| Compound | Functional | Remark | Work of separation (WoS) [J m⁻²] |
|---|---|---|---|
| film of Ti8C5(01-12) [R-3m] on CaSnO3(10-14) [R-3], lattice match 3 | ML-r2SCAN+rVV10 | this method failed a lab check | 2.87 |
| film of ZnGeAs2(101) [I-42d] on MgF2(110) [P42/mnm] | ML-r2SCAN+rVV10 | this method failed a lab check | 0.36 |
| film of CuSe2(010) [Pnnm] on Cs2S3(010) [Cmc21] | ML-r2SCAN+rVV10 | this method failed a lab check | 0.40 |
| film of MgGeP2(110) [I-42d] on GaAsO4(01-12) [P3121] | ML-r2SCAN+rVV10 | this method failed a lab check | 1.36 |
| film of Sr(0001) [P63/mmc] on YPtSb(110) [F-43m] | ML-r2SCAN+rVV10 | this method failed a lab check | 1.53 |
| film of BaZnF4(010) [Cmc21] on Dy2O3(110) [Ia-3] | ML-r2SCAN+rVV10 | this method failed a lab check | 1.09 |
| C2/m Nb2Se(001) on I-42d CuInS2(110) | ML-r2SCAN+rVV10 | this method failed a lab check | 0.85 |
| film of Bi4Se3(0001) [R-3m] on Pr2O2Se(0001) [P-3m1] | ML-r2SCAN+rVV10 | this method failed a lab check | 0.37 |